Estimates, from a fitted model

For each compound: ML-estimated thermal conductivity [W/(m K)]; ML-estimated average atomic volume [Å³/atom]
NaGeSb 2.1 28
Sr3V1.96Mn0.04O8 2.1 14.3
Sr2SiH4N4 2.3 11.4
CaSiP2 7.7 21
Dy2Co12Sb7 [P63/m] 4.3 16.0
Sm3Al5O12 8 11.1
SnZn2 51 21
Tl2SeCl6 0.56 27
Mg2ScSb2 3.8 25
Sc5Ta2Al4 13 19.8
GaAs0.28Sb0.72 11 27
SbP4HS12 1.4 24
Ag3As5Se9 0.59 24
CrSiS3 2.8 19.2
SnP10Ag4 1.5 19.8
Na4B9Fe9 [P2_1/c, #14] 13 11.6